Calculated results with some random noise added

compound & case & functional & hopping barrier for long-range diffusion (within the (0 0 1) plane) [eV] \\
\hline
bulk hexagonal BN & Cl(i) in charge state -1 & approximate r2SCAN & 0.07 \\